These calculated values have been blurred a little, so none is exact

According to approximate HSE06, the Ga monovacancy in the first coordination shell of the W_In substitutional defect in InGaZnO4 (space group P2/m) (an ordered alloy) (remark: W_In–v_Ga(0) can rearrange into a lower defect; W_In–v_Ga can rearrange into a lower defect; the host may rearrange around v_Ga(0); v_Ga can rearrange into a lower defect) has a binding energy for all-neutral constituents of 6.5 eV.
According to approximate HSE06, a H_i interstitial next to an O interstitial in α-quartz SiO2 (space group P3221) has a complex binding energy, H_i(+1) + O_i(-2) → H_i–O_i(-1) of 3.83 eV.
According to approximate HSE06, the nearest-neighbour pair of the S-on-O substitution and F occupying one O site in monoclinic HfO2 (remark: F_O–S_O(+5) may not be converged; a level of F_O–S_O may be missing) has a +5/+3 thermodynamic level below the CBM of 4.83 eV.
At the approximate HSE06 level, the Li-on-Al substitution as a nearest neighbour of an interstitial H atom in wurtzite AlN shows a binding energy (positive if they attract) (Li_Al(-2) + H_i(+1) → Li_Al–H_i(-1)) of 2.77 eV.
At the approximate HSE06 level, substitutional Si on the C site next to Mg substituting for Si in 4H-SiC (space group P63mc) shows a binding energy of the pair in charge state 0 of 1.58 eV.
According to approximate HSE06, N substituting for O next to Si substituting for Ge in α-quartz GeO2 (space group P3121) (remark: the host may rearrange around N_O–Si_Ge(+2); the host may rearrange around N_O(+2)) has a pair binding energy (N_O(+2) + Si_Ge(0) → N_O–Si_Ge(+2)) of 0.04 eV.
According to approximate HSE06, Ta replacing a Hf atom beside a Sc atom occupying a Hf site in HfZrO4 (space group Pc) (an ordered alloy) (remark: some electrons of Sc_Hf–Ta_Hf(-5) may be the host's own; some electrons of Ta_Hf(-4) may be the host's own) has a binding energy associated with Sc_Hf(-1) + Ta_Hf(-4) → Sc_Hf–Ta_Hf(-5) of -0.4 eV.
According to approximate HSE06, a complex of germanium replacing a zirconium atom and a niobium atom occupying a zirconium site in m-ZrO2 has a stabilization energy of the pair in Ge_Zr(+1) + Nb_Zr(+1) → Ge_Zr–Nb_Zr(+2) of -0.16 eV.
According to approximate HSE06, a nitrogen atom at an interstitial site in wurtzite GaN has a +3/+2 ionization level above the VBM of 0 eV.